Surrogate-model predictions

- FeNi3(111) [Pm-3m]/K(111) [Im-3m]: ML-predicted r2SCAN+rVV10 work of separation (WoS) 1.23 J m⁻²
- TaRu(110) [P4/mmm]/CrB4(001) [Pnnm]: ML-predicted r2SCAN+rVV10 work of separation (WoS) 4.73 J m⁻²
- Y2BiO2(103) [I4/mmm]/KPrO2(10-14) [R-3m]: ML-predicted r2SCAN+rVV10 (remark: this method failed a lab check: work of separation) work of separation (WoS) 0.72 J m⁻²
- RuO2(101) [P42/mnm]/Mo2B(101) [I4/mcm]: ML-predicted r2SCAN+rVV10 work of separation (WoS) 3.92 J m⁻²
- Pm-3m LaSn3(100) on I4/mmm Ba2SnO4(001): ML-predicted r2SCAN+rVV10 (remark: this method failed a lab check: work of separation) work of separation (WoS) 0.72 J m⁻²
- Pm-3m YZn(100) on R-3m RbSmO2(10-11): ML-predicted r2SCAN+rVV10 (remark: this method failed a lab check: work of separation) work of separation (WoS) 0.97 J m⁻²
- NiSb(0001) [P63/mmc]/LaVO4(010) [P21/c]: ML-predicted r2SCAN+rVV10 (remark: this method failed a lab check: work of separation) work of separation (WoS) 1.23 J m⁻²
- TbMg(110) [Pm-3m]/NbB(111) [Cmcm]: ML-predicted r2SCAN+rVV10 work of separation (WoS) 3.01 J m⁻²
- AgCuS(010) [Cmcm]/BaH2(100) [Pnma]: ML-predicted r2SCAN+rVV10 work of separation (WoS) 0.93 J m⁻²
- P63/mmc Dy(10-10) on F-43m SiC(110): ML-predicted r2SCAN+rVV10 (remark: this method failed a lab check: work of separation) work of separation (WoS) 3.41 J m⁻²
- TbHg(100) [Pm-3m]/Ba3GeO(010) [Pnma]: ML-predicted r2SCAN+rVV10 (remark: this method failed a lab check: work of separation) work of separation (WoS) 1.43 J m⁻²
- Os(0001) on C-ended Ti3AlC(111) (antiperovskite structure): ML-predicted r2SCAN+rVV10 (remark: this method has passed no lab check, and failed one on pairs that react) interfacial cleavage energy 5.76 J m⁻²
- I4/mmm NbPd3(112) on Cmcm CaAg(010): ML-predicted r2SCAN+rVV10 work of separation (WoS) 2.35 J m⁻²
- I41md NbAs(101) on R-3 Y6WO12(11-20): ML-predicted r2SCAN+rVV10 (remark: this method failed a lab check: work of separation) work of separation (WoS) 1.3 J m⁻²
- SrCO3(101) [Pnma]/HfS3(001) [P21/m]: ML-predicted r2SCAN+rVV10 work of separation (WoS) 0.28 J m⁻²
- Au(110) [Fm-3m]/LiTl(110) [Pm-3m]: ML-predicted r2SCAN+rVV10 work of separation (WoS) 2.07 J m⁻²
- Sc4C3(100) [I-43d]/HfO2(001) [P42/nmc]: ML-predicted r2SCAN+rVV10 work of separation (WoS) 1.99 J m⁻²
- P63/mmc Ti(0001) on P2/c ScTaO4(110): ML-predicted r2SCAN+rVV10 (remark: this method failed a lab check: work of separation) work of separation (WoS) 2.42 J m⁻²
- TaSi2(0001) [P6422]/TlInTe2(110) [I4/mcm]: ML-predicted r2SCAN+rVV10 (remark: this method failed a lab check: work of separation) work of separation (WoS) 1.36 J m⁻²
- TiAl(101) bonded to MoSi2(101) (molybdenum disilicide type): ML-predicted r2SCAN+rVV10 (remark: this method has passed no lab check, and failed one on pairs that react) interfacial cleavage energy 3.46 J m⁻²
- TaAs(103) [I41md]/Bi3Se4(0001) [R-3m]: ML-predicted r2SCAN+rVV10 work of separation (WoS) 0.71 J m⁻²
- Fd-3m ZrW2(111) on Fm-3m SnTe(111): ML-predicted r2SCAN+rVV10 (remark: this method failed a lab check: work of separation) work of separation (WoS) 2.7 J m⁻²
- P42/mnm V8N(100) on F-43m ZnTe(100): ML-predicted r2SCAN+rVV10 (remark: this method failed a lab check: work of separation) work of separation (WoS) 2.27 J m⁻²
- TaAs(103) [I41md]/TaN(10-11) [P-62m]: ML-predicted r2SCAN+rVV10 work of separation (WoS) 2.15 J m⁻²